Machine-learning estimates, not calculations

alpha-quartz SiO2 [P3221], Be on Si's site next to Li on Si's site; surrogate HSE06; association energy (positive means attraction) for Be$_{\mathrm{Si}}^{×}$ + Li$_{\mathrm{Si}}^{•}$ -> (Be$_{\mathrm{Si}}$-Li$_{\mathrm{Si}}$)$^{•}$ 2.83 eV
3C-silicon carbide, Sn$_{\mathrm{C}}$–B$_{\mathrm{C}}$ pair; ML-HSE06 (remark: shallow levels aren't counted); (+2/+1) double donor level above the valence band 0.17 eV